Machine-learning estimates, not calculations

zinc-blende SiGe [F-43m], F_i-Na_i complex, an ordered alloy by ML-predicted HSE06 => binding energy (positive if they attract) (between neutral defects) 1.66 eV
α-Al2O3, O at an interstitial site in the first coordination shell of Re occupying one Al site by surrogate HSE06 (remark: shallow levels aren't counted) => location of ε(+1/0) above the valence band edge 3.1 eV
alpha-quartz silicon dioxide [P3_221], vanadium interstitial defect next to a sodium interstitial defect by ML-estimated HSE06 => binding energy (positive if they attract) (between neutral defects) 2.62 eV
β-Ga2O3, tungsten in place of one gallium atom beside hafnium replacing a gallium atom by ML-predicted HSE06 => E_B (neutral) 0.07 eV
In0.5Ga0.5As, with In and Ga in alternate (001) planes (the real alloy is mostly random), single P atom replacing In next to one Ge atom in place of a host Ga atom by surrogate HSE06 (remark: shallow levels aren't counted) => ε(+3/+2) above the valence band maximum 0.2 eV
alpha-quartz GeO2 [P3121], Cr_i interstitial beside an Al atom occupying a Ge site by surrogate HSE06 => association energy for Al_Ge(-1) + Cr_i(+1) → Al_Ge–Cr_i(0) 1.22 eV
wurtzite AlN [P63mc], K_Al substitution paired with a Sc atom occupying an Al site by surrogate HSE06 => stabilization energy of the pair in K_Al(+2) + Sc_Al(0) → K_Al–Sc_Al(+2) 0.05 eV
monoclinic HfO2, As atom occupying a Hf site beside Ag substituting for Hf by ML-predicted HSE06 (remark: shallow levels aren't counted) => 0/-1 thermodynamic level below the CBM 4.11 eV